Surrogate-model predictions

- Pm-3m TiTc(111)/Fd-3m Si(111) stack: surrogate r²SCAN+rVV10 (remark: this method failed a lab check: work of separation) ideal work of separation 4.9 J m⁻²
- P63/mmc Zr2InN(0001) on I4/mmm Sr2TiO4(110): surrogate r²SCAN+rVV10 (remark: this method failed a lab check: work of separation) ideal work of separation 1.8 J m⁻²